Properties predicted by machine learning for known or invented materials.

compound  symmetry  theory  energy at which direct absorption first reaches 10 per micrometre [eV]
LiTiIO6  R-3, no. 148  ML-r2SCAN shifted to the HSE06 gap + spin-orbit coupling  4.43
KAgH2Br8  P-1, no. 2  ML-r2SCAN+rVV10 shifted to the HSE06 gap  1.51
Li4IBrCl2  Pmn2_1, no. 31  ML-r2SCAN+rVV10 shifted to the HSE06 gap  6.80
SrGeZn2O2S2  P3m1, no. 156  ML-r2SCAN shifted to the HSE06 gap  3.86
Ca2AlCrO4  P-3m1  ML-r2SCAN+U shifted to the HSE06 gap  2.82
SrZnVO5  C2/c, no. 15  ML-r2SCAN shifted to the HSE06 gap  2.99
LaSc3(FeO3)4  R32  ML-r2SCAN shifted to the HSE06 gap  3.95
Ca2MnS3  Pnma, no. 62  ML-r2SCAN+rVV10 shifted to the HSE06 gap  3.86